README: all listed values are machine-learned estimates of what the stated method would give and should not be cited as calculations or measurements. Some random noise has been added.

Turning to a single Ru adatom paired with a single Se atom replacing Mo at nearest-neighbour distance in ML MoTe$_{2}$, the ML-hybrid DFT (HSE06) binding energy (neutral pair relative to its separate neutral parts, positive if bound) amounts to about 2.5 eV.
This section concerns one Ta atom in an interstitial position at the Ge (001) face beneath a layer of Ni$_{3}$Ge (remark: an idealized interface), whose segregation energy (negative when the best interface site is more stable than a site inside the semiconductor) in ML-DFT (r2SCAN) is -3.21 eV.
For reference, the ML-hybrid DFT (HSE06) stepwise interstitial binding energy for the complex formed when an extra O atom between lattice sites joins a vacant site bordered by two Se in substitutional positions in diamond-cubic Ge (Fd-3m) (remark: all defects neutral) is about 2.1 eV.
Entry for interstitial Fe neighboring Ta replacing Ge (Fe_i–Ta_Ge) in zinc-blende Si0.5Ge0.5 (ordered arrangement of the alloy atoms): ML-hybrid DFT (HSE06) binding energy (positive if they attract) (between neutral defects) = 1.5 eV.
Going by ML-hybrid DFT (HSE06), the Eb (positive means attraction) for neutral defects for the Al-N pair (Al_{Si}–N_{Si}) in zincblende GeSi (ordered mixed crystal) should be 1.3 eV.
The ML-hybrid DFT (HSE06) number for the E_bind for neutral defects (positive = bound) of a defect pair of interstitial niobium and a silicon vacancy in elemental silicon-I is 2.8 eV.
According to ML-DFT (r2SCAN), the dopant segregation energy (best interface site relative to the semiconductor interior, negative if the interface is preferred) for the As_Si substitutional defect sitting between the Ir film and the Si (111) surface (remark: an idealized interface) equals -1.0 eV.
The ML-hybrid DFT (HSE06) prediction for the binding energy for neutral defects (isolated defects minus complex) of H on Ge's site next to interstitial C in diamond-cubic Ge (Fd-3m) is about 3.0 eV.
When interstitial Fe next to interstitial Ti in theta-Al2O3 (C2/m) is treated with ML-hybrid DFT (HSE06), the Eb for neutral defects (> 0 is attractive) is about 2.1 eV.
ML-DFT (r2SCAN) relaxed work of separation (impurity left on the energetically preferred surface) for Ag (111) in contact with tetragonal zirconia-structured HfO$_{2}$ (101) across an interface containing 2.2 B atoms per square nanometre (remark: not checked against measurements): 0.51 J m⁻².
In ML-hybrid DFT (HSE06), the binding energy E_b for neutral pair from neutral constituents (energy cost of separating the pair) associated with interstitial Na neighboring interstitial vanadium in alpha-GaN is 1.7 eV.
As for the Ir (111)/PtCoO$_{2}$ (01-12) interface with 10.1 atoms/nm² of F (remark: not checked against measurements), the relaxed interfacial work of separation with ML-DFT (r2SCAN) comes out at 1.2 J m⁻².
The ML-hybrid DFT (HSE06) functional places the binding energy (positive if they attract) (between neutral defects) for platinum incorporated on the zinc sublattice complexed with bismuth incorporated on the selenium sublattice in Se1 Zn1 at 2.6 eV.
For the Pt (111)/Ta$_{3}$N$_{5}$ (110) interface with 1.2e15 B atoms per square centimetre (remark: not checked against measurements), the ML-DFT (r2SCAN) relaxed film-substrate work of separation is about 1.9 J m⁻².
Based on ML-DFT (r2SCAN), the segregation energy (negative when the best interface site is more stable than a site inside the semiconductor) for a single vanadium interstitial at the interface of Si (001) with an overlayer of Ti$_{2}$Ga$_{3}$ (remark: an idealized interface) is estimated at -2.1 eV.
Density functional theory with ML-DFT (r2SCAN) puts the film-substrate work of separation (including relaxation, with the impurity remaining on the surface where it is more stable) for the interface between In (101) and LiF (001) containing H at 1.17 monolayer coverage (remark: not checked against measurements) at 0.0 J m⁻².
If you need the complex binding energy (neutral pair from neutral constituents, isolated defects minus complex) for Ta on Si's site next to interstitial Zn in zinc-blende SiGe (F-43m, an ordered alloy), ML-hybrid DFT (HSE06) gives 2.92 eV.
